Estimates, from a fitted model

For each compound: ML-estimated band gap E_g [electronvolts]; ML-estimated Debye θ [K]; ML-estimated average volume per atom [Å^3]; ML-estimated volume modulus [GPa]; ML-estimated elastic modulus [GPa]
K6Hg10Se13 1.75, 140, 29, 24.5, 29.4
SrAs2 0.90, 240, 26, 41.6, 59
Eu2PbGe2S6O 2.12, 230, 24, 44.2, 56
As0.04GaN0.96 2.85, 610, 11.8, 191, 271
Be3Tl2Te4 1.72, 180, 26, 31.9, 44.6
AgHg2AlSe4 0.97, 160, 26, 49.5, 43.9
Sn0.9Ca0.1Br2 3.16, 130, 31, 19.2, 20.1
Ba1.98Ca0.02CoMoO6 1.73, 400, 13.2, 136, 165
monoclinic Ba2NdTaO6 (C2/m) 4.39, 350, 15.8, 139, 146
Cs2SrGe3Se8 2.23, 160, 32, 17.3, 25.3
RbNaN2O6 4.13, 260, 14.8, 21.1, 26.3
CaBr2O6 5.44, 280, 15.4, 30.0, 44.0
Y3CrBO9 2.57, 460, 12.2, 123, 135
Zr(SO3)2 5.01, 320, 14.8, 32.5, 52
Y2NiB2S7 1.86, 370, 18.1, 78, 91
IrSn0.56Se1.44 0.80, 270, 19.2, 136, 161
As3Cs4SbSe7 1.60, 130, 35, 14.3, 19.1
RbV4Ag11O16 2.07, 210, 14.8, 66, 36.6
Tb2NiSrO5 2.44, 380, 13.2, 140, 181
SrNaP 1.70, 330, 26, 41.7, 69
Ag3Ga3Ge7Se20 2.15, 200, 25, 33.4, 44.9
KBa2Cl5 7.55, 210, 31, 25.4, 31.3
Zn0.24S0.7Ga0.76P0.3 2.35, 310, 21, 53, 81
Pr0.3Nd0.7MnPO 0.79, 300, 17.3, 82, 98